ML-HSE06 predicts that P₂PbS₆Sn (space group No. 4) has a predicted minimum vertical band gap in the presence of SOC of 2.33 eV.
ML-r2SCAN+rVV10 gives Cl₂F₄Fr₂Te (space group No. 139) a predicted minimum vertical band gap in the presence of SOC of 3.48 eV.
ML-r2SCAN+rVV10 gives EuS₃Te (space group No. 33) a predicted minimum vertical band gap in the presence of SOC of 0.28 eV.
ML-GW (G0W0 from r2SCAN) predicts that O₉P₃Ru (space group No. 2) has a predicted minimum vertical band gap in the presence of SOC of 3.60 eV.
ML-HSE06 gives F₇PtSm (space group No. 14) (remark: 4f levels left out) a predicted minimum vertical band gap in the presence of SOC of 4.64 eV.
ML-r2SCAN predicts that Be₈Cd₇O₁₆Sn (space group No. 115) has a predicted minimum vertical band gap in the presence of SOC of 1.02 eV.
ML-GW (G0W0 from r2SCAN) gives Ag₂GeTe₄Zn (space group No. 82) a predicted minimum vertical band gap in the presence of SOC of 0.71 eV.
ML-HSE06 predicts that Ag2SnSiS4 (space group Fmm2) has a predicted minimum vertical band gap in the presence of SOC of 2.26 eV.
ML-r2SCAN+rVV10 predicts that NTe₃Y₃ (space group No. 14) has a predicted minimum vertical band gap in the presence of SOC of 1.35 eV.
ML-HSE06 predicts that BaHCl (space group P4/nmm) has a predicted minimum vertical band gap in the presence of SOC of 4.39 eV.
ML-HSE06 gives Sr2LaSbO6 (space group Fm-3m) a predicted minimum vertical band gap in the presence of SOC of 5.53 eV.
ML-r2SCAN+rVV10 gives Cs3KHf2Te6 (space group C2/m) a predicted minimum vertical band gap in the presence of SOC of 1.29 eV.
ML-r2SCAN+rVV10 predicts that Br₁₅K₂LaO₃Ta₆ (space group No. 163) has a predicted minimum vertical band gap in the presence of SOC of 1.40 eV.
ML-r2SCAN+rVV10 predicts that BiSc₂Se₆Tl₃ (space group No. 12) has a predicted minimum vertical band gap in the presence of SOC of 1.12 eV.
ML-r2SCAN+rVV10 predicts that Br₁₂CsKTl₂Zn₂ (space group No. 1) has a predicted minimum vertical band gap in the presence of SOC of 1.78 eV.
ML-r2SCAN+rVV10 predicts that MgAl3NOF12 (space group Cm) has a predicted minimum vertical band gap in the presence of SOC of 2.55 eV.
ML-HSE06 gives BaO₆ReSb (space group No. 163) a predicted minimum vertical band gap in the presence of SOC of 1.37 eV.
ML-r2SCAN gives Zn2Si2SbP3 (space group C2) a predicted minimum vertical band gap in the presence of SOC of 1.14 eV.
ML-HSE06 predicts that Br₃IO₁₆P₄Ra₂Sr₆ (space group No. 2) has a predicted minimum vertical band gap in the presence of SOC of 5.18 eV.
ML-GW (G0W0 from HSE06) gives BeMgTe₂ (space group No. 92) a predicted minimum vertical band gap in the presence of SOC of 3.32 eV.
ML-HSE06 gives La3NS3 (space group C2/m) a predicted minimum vertical band gap in the presence of SOC of 2.52 eV.
ML-r2SCAN+rVV10 predicts that BaBi₂S₄ (space group No. 174) has a predicted minimum vertical band gap in the presence of SOC of 1.06 eV.
ML-r2SCAN+rVV10 predicts that Ag₂SiTe₃ (space group No. 14) has a predicted minimum vertical band gap in the presence of SOC of 0.79 eV.
ML-HSE06 gives Cl₈K₅Na₃ (space group No. 166) a predicted minimum vertical band gap in the presence of SOC of 6.43 eV.
ML-HSE06 predicts that BiSeTeTl (space group No. 160) has a predicted minimum vertical band gap in the presence of SOC of 0.14 eV.
ML-HSE06 gives Ag₂F₈HgPb (space group No. 12) a predicted minimum vertical band gap in the presence of SOC of 1.57 eV.
ML-HSE06 gives BF₉O₅S₃Tl₂ (space group No. 143) a predicted minimum vertical band gap in the presence of SOC of 5.62 eV.
ML-GW (G0W0 from r2SCAN) gives CsMo₂O₁₂RbTa₂ (space group No. 14) a predicted minimum vertical band gap in the presence of SOC of 5.14 eV.
ML-r2SCAN+rVV10 predicts that Zn2AlSbCl4 (space group Pbcn) has a predicted minimum vertical band gap in the presence of SOC of 2.46 eV.
ML-r2SCAN gives Ga₄GeO₁₆SrTeZn₄ (space group No. 2) a predicted minimum vertical band gap in the presence of SOC of 2.58 eV.
ML-HSE06 predicts that AgF₆FrSn (space group No. 149) has a predicted minimum vertical band gap in the presence of SOC of 4.47 eV.
ML-HSE06 gives potassium hexafluorohafnate (space group No. 83) a predicted minimum vertical band gap in the presence of SOC of 9.07 eV.